Estimates, from a fitted model

NiSe2O6 has an ML-estimated atomic volume Ω of approximately 13.66 Å³.
The ML-estimated volume per atom of ErNbGe (P4/nmm) is generally given as 20 Å³ per atom.
Zr2Te has an ML-estimated average atomic volume of 23 Å³/atom at room temperature.
- LiGeRu (Fddd): ML-estimated mean atomic volume ~ 16.6 Å³
Moreover, RbSeF5 has an ML-estimated atomic volume Ω of 17.21 Å³ per atom.
OK so Na3P5S9 has an ML-estimated average volume per atom of 22.6 Å^3.
Table 1. Selected properties of K2HfS3O12. ML-estimated average atomic volume: 14.88 Å³